# Output of a DFT surrogate for real and hypothetical materials (not calculations)

Formula  Symmetry  Method  Remark  Result
NaNbO3  P4/mbm  ML-r2SCAN meta-GGA  -  conduction-band effective mass 0.47 mₑ
InP–In0.9375Ga0.0625As heterointerface (substrate: InP(110))  -  ML-HSE06 + spin-orbit coupling  this method failed a lab check  band offset CBM(second layer) − CBM(first layer) -0.40 eV